Estimated by a model fitted to DFT

fluorite CeO2, Li on Ce's site next to P on Ce's site; ML-estimated HSE06; binding energy (positive if they attract) (between neutral defects): 3.12 eV
wurtzite ZnO (space group P63mc), V_O-K_i complex; ML-HSE06; binding energy (positive if they attract) (v_O(0) + K_i(+1) → v_O–K_i(+1)): 0.17 eV
hafnon, HfSiO4, nearest-neighbor pair of a Ge_Hf substitution and arsenic substituting for oxygen; estimated HSE06; charge-conserving binding energy for As_O(+3) + Ge_Hf(0) → As_O–Ge_Hf(+3): 2.18 eV
diamond cubic Si, Ag on Si's site next to Ga on Si's site; surrogate HSE06; binding energy for Ag_Si(+1) + Ga_Si(-1) + h⁺ → Ag_Si–Ga_Si(+1): 1.28 eV
monoclinic ZrO2, Fe substituting for Zr in the first coordination shell of substitutional Ag on the Zr site; ML-estimated HSE06; binding energy when E_F lies at the host's own trapped hole's level: 0.17 eV
wurtzite GaN, Ca substituting for Ga beside C in place of one N atom; ML-predicted HSE06; binding energy (positive if they attract) (between neutral defects): 0.76 eV
HfZrO4 (space group Pc), indium in place of one hafnium atom paired with a hafnium atom at an interstitial site, an ordered alloy; estimated HSE06; binding energy (positive if they attract) (In_Hf(-1) + Hf_i(-2) + e⁻ → In_Hf–Hf_i(-4)): 0.41 eV
bulk 2H-WSe2, nearest-neighbor pair of interstitial fluorine and substitutional titanium on the tungsten sublattice; ML-predicted HSE06; binding energy for Ti_W(0) + F_i(-1) → Ti_W–F_i(-1): 0.34 eV
zinc-blende ZnTe, 1NN complex of substitutional In on the Zn site with the C_i defect; surrogate HSE06; charge-conserving binding energy for In_Zn(+1) + C_i(-2) → In_Zn–C_i(-1): 1.01 eV
4H-SiC (space group P63mc), F on C's site next to interstitial vanadium (V, which isn't a vacancy); surrogate HSE06; E_b for Fermi energy at the conduction band edge (energy released on pairing): 2.61 eV
hexagonal BN, rhenium substituting for boron paired with silicon replacing a boron atom; ML-predicted HSE06; binding energy (positive if they attract) (Fermi level at the conduction band's bottom): 0.67 eV
zinc-blende GaP (space group F-43m), F on P's site next to interstitial C; surrogate HSE06; binding energy for all-neutral constituents: 2.88 eV
c-In2O3, Li on In's site next to S on O's site; ML-estimated HSE06; fixed-charge binding energy for Li_In(0) + S_O(+4) → Li_In–S_O(+4): 5.4 eV
anatase TiO2, C on O's site next to interstitial H; ML-estimated HSE06; binding energy of the neutral pair: 1.14 eV
monoclinic HfO2, silicon at a hafnium site beside substitutional oxygen on the hafnium sublattice; ML-estimated HSE06; fixed-charge binding energy (q = -2): 1.01 eV
cubic CdTe, B on the Cd sublattice in the first coordination shell of F substituting for Te; surrogate HSE06; neutral binding energy: 0.75 eV
C (space group Fd-3m), Sn on C's site next to interstitial Fe; ML-predicted HSE06; binding energy at E_F = the conduction band's bottom: 1.16 eV
cubic Sc2O3 (space group Ia-3), extra, interstitial Cl atom beside substitutional Sr on the Sc sublattice; estimated HSE06; binding energy of the -1 complex: 0.39 eV
β-Si3N4, Sr-on-Si substitution and the Hf-on-Si substitution side by side; estimated HSE06; energy released by the reaction Hf_Si(0) + Sr_Si(0) → Hf_Si–Sr_Si(0): 0.68 eV
In0.5Ga0.5As, with In and Ga in alternate (001) planes (the real alloy is mostly random), 1NN complex of substitutional B on the Ga site with K at an interstitial site; estimated HSE06; defect-pair binding energy for B_Ga(0) + K_i(+1) → B_Ga–K_i(+1): -0.03 eV
α-quartz SiO2, substitutional Nb on the Si site and one Hf atom in place of a host Si atom on neighbouring sites; surrogate HSE06; pair binding energy for a Fermi level at the conduction band's bottom: 0.63 eV
rutile SnO2, Nb on Sn's site next to W on Sn's site; ML-estimated HSE06; binding energy of the +3 complex: -0.49 eV
sapphire (Al2O3), interstitial K and Te substituting for O side by side; surrogate HSE06; binding energy (positive if they attract) (Te_O(+2) + K_i(+1) → Te_O–K_i(+3)): -0.28 eV
InGaZnO4 (space group P2/m), silicon in place of one indium atom paired with a gallium vacancy, an ordered alloy; estimated HSE06; neutral complex dissociation energy: 1.91 eV
2H-WS2 (space group P63/mmc), nearest-neighbor pair of Ti at a W site and O at a S site; ML-estimated HSE06; charge-conserving binding energy for O_S(0) + Ti_W(0) → O_S–Ti_W(0): 0.41 eV
zinc-blende AlAs, Si_Al-F_i complex; ML-predicted HSE06; complex binding energy for total charge 0: 0.53 eV
zinc-blende GaAs, complex of W substituting for Ga and the Ti_Ga substitutional defect at nearest-neighbour separation; ML-HSE06; fixed-charge binding energy (q = +2): -0.07 eV
zinc-blende InP, 1NN complex of a single Ti atom replacing In with one P atom in place of a host In atom; ML-estimated HSE06; neutral binding energy: 0.31 eV
β-Ga2O3 (space group C2/m), one Ti atom in place of a host Ga atom as a nearest neighbour of Ti at a site normally held by Ga; ML-predicted HSE06; energy gain upon Ti_Ga(0) + Ti_Ga(+1) → Ti_Ga–Ti_Ga(+1): 0.1 eV
rock-salt MgO, Li on the Mg sublattice immediately neighbouring one O atom in an interstitial position; estimated HSE06; association energy for Li_Mg(0) + O_i(+1) → Li_Mg–O_i(+1): 1.64 eV
wurtzite AlN, V_N-Cr_i pair; ML-estimated HSE06; binding energy in the neutral charge state: 2.71 eV
tetragonal SrTiO3, lithium at a strontium site beside a germanium atom occupying a strontium site; ML-predicted HSE06; binding energy (positive if they attract) (between neutral defects): 1.85 eV